Surrogate-model predictions

polar orthorhombic HfO2, W substituting for Hf beside a W atom occupying a Hf site | estimated HSE06 (remark: shallow levels aren't counted) | +4/+3 charge-state transition energy above the VBM: 2.66 eV